Estimated by a model fitted to DFT

ML-predicted HSE06 predicts that a Fe atom at an interstitial site beside substitutional In on the Hf sublattice in monoclinic HfO2 [P21/c] has a fixed-charge binding energy for In_Hf(-1) + Fe_i(-2) → In_Hf–Fe_i(-3) of 0.2 eV.
estimated HSE06 gives a complex of Cl substituting for C and O at an interstitial site at nearest-neighbour separation in 3C-SiC a binding energy (positive if they attract) (Cl_C(+3) + O_i(0) → Cl_C–O_i(+3)) of 0.08 eV.